Estimated by a model fitted to DFT

formula; method; W_sep [J m-2]
Mg (10-11) grown on YAg (111); estimated r2SCAN+rVV10; 1.8